Estimates for ideal, clean interfaces

Fm-3m AcH2(110) on a P2_1/m TiS3(001) substrate by ML-estimated r2SCAN+rVV10 (remark: this method failed a lab check: work of separation) => work of separation 1.77 J/m2